Estimates only: a machine-learned model predicted what each named method would give, and no value below is a calculation or measurement. Some random noise has been added.

The value we adopt for the ML-r²SCAN work of separation (relaxed separated slabs minus the joined interface, per unit area, with the impurity on its preferred side) of Rh (111) bonded to LiNbO3 (11-20) with C at 1/3 monolayer coverage in between (remark: not checked against measurements) is about 0.6 J m-2.
The ML-HSE06 functional places the cumulative binding energy for a cluster of one Be and three Al substituted next to a vacancy in diamond-cubic Ge (Fd-3m) (remark: all defects neutral) at 2.6 eV.
With ML-HSE06, the binding energy of the complex (positive means attraction) for neutral pair from neutral constituents for the Hf_i-Mo_i associate in ZnO is about 1.1 eV.
The ML-HSE06 data give the pair binding energy (> 0 is attractive) for neutral pair from neutral constituents for the As-Cd pair (As(Ge)–Cd(Ge)) in zinc blende Si0.5Ge0.5 (modeled as an ordered alloy) as about 1.2 eV.
The ML-HSE06 binding energy (positive if they attract) (between neutral defects) for a Li_i-V_Te pair in ZnTe (zinc telluride) is 0.9 eV.
Going by ML-HSE06, the incremental interstitial binding energy for silicon-I containing interstitial Hf attached to the Bi2V complex (remark: all defects neutral) should be 2.2 eV.
For Li on Si's site next to interstitial vanadium in diamond cubic Si (Fd-3m), the ML-HSE06 binding energy (positive if they attract) (between neutral defects) is about 3.14 eV.
We consider a defect pair of a substitutional W impurity and a substitutional W impurity (WGe–WGe) in diamond-cubic germanium (Fd-3m), for which the ML-HSE06 pair binding energy for neutral defects (positive if bound) is 1.44 eV.
If you need the energy of segregation (dopant at the optimal interface site minus dopant in the semiconductor) for the Zn interstitial at the a-In0.9P0.1O1.6/Si (001) interface (remark: an idealized interface; a learned potential made the glass), ML-r²SCAN gives -2.0 eV.
Turning to an interstitial Na atom at the junction of Zr5Si3 (Mn5Si3 type) and Si (111) (remark: an idealized interface), the ML-r²SCAN interfacial segregation energy (energy at the preferred interface site, taking the semiconductor interior as zero) amounts to -1.0 eV.
